Within ML-r2SCAN+rVV10 with HSE06 band edges, 1T-TaS<sub>2</sub>/single-layer tin selenide (remark: this method failed a lab check) is found to have a Schottky barrier to the conduction band of 1.49 eV.

Within ML-r2SCAN+rVV10 with HSE06 band edges, tantalum nitride (100)/single-layer tin monoxide (remark: this method failed a lab check) is found to have a Schottky barrier to the conduction band of 1.52 eV.

Within ML-r2SCAN+rVV10 with HSE06 band edges, iridium(100)/single-layer titanium trisulfide (remark: this method failed a lab check) is found to have a Schottky barrier to the conduction band of 0.07 eV.

platinum(100)/single-layer bismuth oxychloride was studied in ML-r2SCAN+rVV10 with HSE06 band edges (remark: this method failed a lab check), where its Schottky barrier to the conduction band equals 0.16 eV.

Within ML-r2SCAN+rVV10 with HSE06 band edges, magnesium(10-10)/single-layer tin monosulfide (remark: this method failed a lab check) is found to have a Schottky barrier to the conduction band of 0.55 eV.

Within ML-r2SCAN+rVV10 with HSE06 band edges, osmium(0001)/single-layer platinum diselenide (remark: this method failed a lab check) is found to have a Schottky barrier to the conduction band of 1.14 eV.

hafnium nitride (100)/single-layer molybdenum ditelluride was studied in ML-r2SCAN+rVV10 with HSE06 band edges (remark: this method failed a lab check), where its Schottky barrier to the conduction band equals 0.50 eV.

Within ML-r2SCAN+rVV10 with HSE06 band edges, niobium carbide (100)/single-layer zirconium disulfide (remark: this method failed a lab check) is found to have a Schottky barrier to the conduction band of 0.31 eV.